These calculated values have been blurred a little, so none is exact.

Result for Al in place of Ga or In at the interface of In0.5Ga0.5As on InP(001) (1.43×10¹⁴ per cm²), approximate HSE06 hybrid DFT level, partition energy (inside In0.5Ga0.5As less inside InP): 0.23 eV.
In the approximate HSE06 hybrid DFT description of Be in place of Ge or Si at the interface of Si0.75Ge0.25 on Si(110) (1.19×10¹⁴ per cm²) (remark: the alloy is an ordered stand-in), the partition energy (inside Si0.75Ge0.25 less inside Si) is about -0.26 eV.
Estimated partition energy (inside Si0.75Ge0.25 less inside Si) for Cu (interstitial) at the boundary between the Si<sub>0.75</sub>Ge<sub>0.25</sub> layer and the underlying Si(001) (areal density 1.69 × 10¹⁴ cm⁻²) (remark: the alloy is an ordered stand-in) (approximate r2SCAN meta-GGA): about 0.22 eV.
The approximate r2SCAN meta-GGA result for the partition energy (inside Ge less inside Si) of a substitutional Be impurity (Ge or Si site) at the Ge-on-Si(111) interface (areal density 1.95 × 10¹⁴ cm⁻²) is about -1.2 eV.
Density functional theory with approximate HSE06 hybrid DFT puts the partition energy (inside Si0.5Ge0.5 less inside Si) for substitutional N on Ge or Si sites at the Si<sub>0.5</sub>Ge<sub>0.5</sub>/Si(001) interface (areal density 1.69 × 10¹⁴ cm⁻²) (remark: another sort of site lies lower; the alloy is an ordered stand-in) at about 0.1 eV.
What does approximate HSE06 hybrid DFT give for the partition energy (inside Ge less inside Si) of C in place of Ge or Si at the interface of Ge on Si(001) (1.69×10¹⁴ per cm²)? about 0.27 eV.
Applied to substitutional Bi on Ge or Si sites at the Ge/Si<sub>0.25</sub>Ge<sub>0.75</sub>(001) interface (areal density 1.59 × 10¹⁴ cm⁻²) (remark: the alloy is an ordered stand-in), approximate HSE06 hybrid DFT gives the partition energy (inside Ge less inside Si0.25Ge0.75) as 0.11 eV.
The predicted partition energy (inside In0.5Al0.5As less inside In0.5Ga0.5As) for Mg in place of Al, Ga or In at the interface of In0.5Al0.5As on In0.5Ga0.5As(001) (1.44×10¹⁴ per cm²), using approximate HSE06 hybrid DFT, is about 0.1 eV.
Turning to Mn in place of Al or Ga at the interface of Al0.5Ga0.5As on GaAs(001) (1.56×10¹⁴ per cm²), the approximate HSE06 hybrid DFT partition energy (inside Al0.5Ga0.5As less inside GaAs) amounts to 0.15 eV.
What does approximate HSE06 hybrid DFT give for the partition energy (inside In0.5Ga0.5P less inside GaAs) of the fluorine interstitial at the interface between In<sub>0.5</sub>Ga<sub>0.5</sub>P and the GaAs(001) substrate (areal density 1.56 × 10¹⁴ cm⁻²)? 0.0 eV.
For the partition energy (inside In0.5Al0.5As less inside In0.5Ga0.5As) for Cd in place of Al, Ga or In at the interface of In0.5Al0.5As on In0.5Ga0.5As(001) (1.44×10¹⁴ per cm²), the approximate r2SCAN meta-GGA value is about 0.1 eV.
With approximate HSE06 hybrid DFT, the partition energy (inside Ge less inside Si) for Li as an interstitial at the interface of Ge on Si(001) (1.69×10¹⁴ per cm²) is 0.05 eV.
Note that the approximate r2SCAN meta-GGA partition energy (inside Ge less inside Si) for a substitutional P impurity (Ge or Si site) at the Ge-on-Si(110) interface (areal density 1.59 × 10¹⁴ cm⁻²) is 0.07 eV.
